Q: What does ML-r2SCAN+rVV10 give for Na3SrSn6I17 (space group R3c)?
A: The hole mass (along c) is 1.51 m_e.

Q: What does ML-DFT (r2SCAN) give for KTbCr2O8 (space group Pbcn)?
A: The hole mass (along c) is 10.7 m_e.

Task: estimate the ML-DFT (r2SCAN) result for AgAlO2 (space group Cmc21).
Answer: hole mass (along c) 3.1 m_e

Q: What does ML-DFT (r2SCAN) give for Hf2ZrNi4Bi4 (space group I-42m)?
A: The hole mass (along c) is 0.89 m_e.

Q: What does ML-r2SCAN+U give for CuAuVO5 (space group Cmme)?
A: The hole mass (along c) is 3.6 m_e.

Task: estimate the ML-DFT (r2SCAN) result for MoZrO5 (space group C2/c).
Answer: hole mass (along c) 1.02 m_e

Q: What does ML-r2SCAN+rVV10 give for Mg2PI (space group R-3m)?
A: The hole mass (along c) is 2.20 m_e.

Q: What does ML-DFT (r2SCAN) give for NaLi2LaSb2 (space group P-3m1)?
A: The hole mass (along c) is 0.150 m_e.